Estimates, from a fitted model

The ML-estimated unit-cell parameter a of tetragonal Rb3Li2Mo4FeO16 (No. 122) has a value of 10.36 angstroms.

The ML-estimated lattice constant of Te0.92Zr0.08 [Im-3m] at room temperature is 0.918 nm.

ML-estimated lattice constant a (tetragonal ZnFeSb (No. 129)): 0.373 nm

In addition, the ML-estimated lattice parameter a of hexagonal Li0.13Mg0.87Ge1.1Ga0.9N3 (No. 186) is 0.6257 nm.